# A fitted model's guesses for materials that may not exist (not simulated directly)

| compound | space group | system | theory | remark | result |
|---|---|---|---|---|---|
| amorphous Ge34S51Se15 | - | - | ML-r2SCAN+rVV10 | a learned potential made the glass | E-modulus 16.6 GPa |
| monoclinic La3CSe2 | C2/c, #15 | - | ML-r2SCAN | - | resistivity ρ at 300 K 52 μΩ-cm |
| LaYO3(100) covered by RbCaF3(100) | - | - | ML-r2SCAN+rVV10 with HSE06 band edges | - | VBO (RbCaF3 relative to LaYO3) -3.51 eV |
| tetragonal PdK2H4 | I4/mmm, #139 | - | ML-r2SCAN | - | CBM effective mass 0.73 m_0 |
| La2MgO2Se2 | P-4m2 | Sb on Se's site | an ML model of the study of a defect (r2SCAN, against HSE06's band edges) | further charges may be stable | defect formation energy at mid-gap under the most favorable growth conditions 1.01 eV |
| interface of In0.375Ga0.625As0.875Sb0.125 with In0.25Al0.75P0.5Sb0.5 on a (001) In0.25Ga0.75As substrate | - | - | ML-HSE06+SOC | this method failed a lab check | VBO (In0.375Ga0.625As0.875Sb0.125 relative to In0.25Al0.75P0.5Sb0.5) 0.16 eV |
| hexagonal Li2Tc | P6_3/mmc, #194 | (11-20) facet | ML-r2SCAN | - | E_surf 0.93 J m-2 |
| ScB12 contact to InGaAs2(001) | - | - | ML-r2SCAN | - | interfacial energy per unit area (γ_int) 1.54 J m-2 |